Estimated by a model fitted to DFT

P4/mbm Hf3Si2(100) on Pm-3n V3Sb(100) | estimated r²SCAN+rVV10 | work of separation: 3.82 J m⁻²
P42/mnm IrO2(101) on P4/mmm TaRu(110) | estimated r²SCAN+rVV10 | work of separation: 5.06 J m⁻²
P63/mmc Be(10-11) on P6422 TaSi2(0001) | estimated r²SCAN+rVV10 | work of separation: 3.2 J m⁻²
MoSi2-type TaNi<sub>2</sub>(112) covered by tetragonal MnGa(001) | estimated r²SCAN+rVV10 | work of separation: 4.32 J m⁻²
cubic MgAg(100) covered by rock-salt ThP(100) | estimated r²SCAN+rVV10 | work of separation: 1.45 J m⁻²
I4/mcm W5Si3(100) on Fm-3m Co(111) | estimated r²SCAN+rVV10 | work of separation: 2.99 J m⁻²
hexagonal TiSe(10-10) covered by tetragonal Ta<sub>3</sub>B<sub>2</sub>(100) | estimated r²SCAN+rVV10 | work of separation: 2.34 J m⁻²
hexagonal Pt<sub>2</sub>Si<sub>3</sub>(0001) covered by hexagonal Mg(10-10) | estimated r²SCAN+rVV10 | work of separation: 2.32 J m⁻²